ordered Cd₀.₅Zn₀.₅In₂O₄ (space group R3m) was studied in ML-r2SCAN meta-GGA, where its static relative permittivity equals 12.

Within ML-r2SCAN meta-GGA, Ag₃Mg on top of HfO₂ (remark: a learned potential made the glass; this method failed a lab check) is found to have an effective metal work function of 3.6 eV.

Within ML-r2SCAN, quasi-harmonic to first order, Mo₃Au₂N₂ (space group P6₃/mmc) is found to have a direction-averaged linear expansion coefficient α_L(300 K) computed with the r2SCAN functional of 9 ×10⁻⁶ K⁻¹.

Within ML-r2SCAN meta-GGA, amorphous SrO-P₂O₅-Nb₂O₅ (26.9 mol% P₂O₅ and 11 mol% Nb₂O₅, balance SrO) (remark: a learned potential made the glass) is found to have an ε_s of 10.

Within ML-r2SCAN+rVV10, F4̄3m CdS(100) on I4/mcm V₅Si₃(101) (remark: this method failed a lab check) is found to have a W_sep of 2.6 J m-2.

The neutral point defect Vac_{Te} in ordered Hg₀.₂Mg₀.₈Te (space group I4̄m2) (Te-rich) was studied in ML-r2SCAN+rVV10, where its defect formation enthalpy ΔH_f equals 2.1 eV.

Within ML-r2SCAN meta-GGA, Ti₃FeC₂As₂ (space group P3m1) is found to have a plasma energy of 3.1 eV.

Within ML-r2SCAN meta-GGA, the (140) surface of TaMo2Ru2RhB3 (space group Amm2) is found to have a vacuum work function of 4.7 eV.

Within ML-r2SCAN with HSE06's shift, amorphous Pb57Bi31W12 oxide (remark: a learned potential made the glass; this method failed a lab check) is found to have an estimated Tauc gap of 3.0 eV.

The (100) surface of Li2Nb3O5Cl7 (space group C2/c) (from the bulk band edges) was studied in ML-HSE06 hybrid DFT, where its E_vac − E_VBM equals 8.6 eV.

Within ML-r2SCAN+rVV10, Au(111) on Sc2O3(110) (bixbyite structure) (remark: this method failed a lab check) is found to have a W_sep of 0.9 J m-2.

Within ML-r2SCAN meta-GGA, amorphous Ba₀.₃₁Ta₀.₃₂Zr₀.₂₉Si₀.₀₈OxNy (N/(N+O) = 0.39) (remark: a learned potential made the glass) is found to have an ε_s of 18.

Within ML-DFT (PBEsol), Hf₃Sc₉C₄N₆ (space group P4/mmm) is found to have an electrical resistivity at 300 K of 16 micro-ohm cm.

Within ML-r2SCAN meta-GGA, Ba₁₂Ca₆Pt₅Au₁₀ (space group Immm) is found to have a plasma energy of 2.0 eV.

Within ML-r2SCAN meta-GGA, the (110) surface of Na2BiPS4 (space group P21/m) is found to have a surface energy per unit area of 0.2 J m-2.

Within ML-r2SCAN meta-GGA, Cs₃Ca₂PaO₆ (space group C2/m) (remark: without LO-TO splitting) is found to have a highest phonon wavenumber at q = 0 (without LO–TO splitting) of 558 cm^-1.

Within ML-r2SCAN+rVV10 with HSE06 band edges, monolayer GaSe in contact with NiSi₂(111) (remark: this method failed a lab check) is found to have an n-type Schottky barrier of 1.2 eV.

MnAu₃In₄ (space group P3̄m1) was studied in ML-r2SCAN meta-GGA, where its heat of formation equals -0.2 eV atom⁻¹.

YIF₈ (space group P2₁) was studied in ML-r2SCAN+rVV10, where its hole effective mass m_h* equals 11 m0.

Within ML-r2SCAN meta-GGA, In₂₀Cu₉O₄₀ (space group P1̄) is found to have a m_e* of 5 m0.

Ba3Rh2RuO9 (space group R3m) was studied in ML-r2SCANh (remark: without LO-TO splitting), where its highest phonon wavenumber at q = 0 (without LO–TO splitting) equals 718 cm^-1.

S vacancy in Zn2AsP3S12 (space group P42/nnm) (in the growth that favours it most) was studied in ML-r2SCAN+rVV10 with HSE06 band edges (remark: further charges may be stable), where its ΔH_f (E_F = E_VBM + E_g/2) equals 1.0 eV.

Within ML-HSE06 + spin-orbit coupling, the GaAs/In₀.₁₈₇₅Ga₀.₈₁₂₅As₀.₇₅Sb₀.₂₅ interface, coherently strained to (001)-oriented InAs₀.₁₂₅P₀.₈₇₅ (remark: this method failed a lab check) is found to have a valence band offset ΔE_v (positive if lower in the second layer) of -0.1 eV.

the K₃Sc₇Mn₃S₁₅ (010) surface (space group Cm) was studied in ML-r2SCAN meta-GGA, where its surface energy per unit area equals 0.7 J m-2.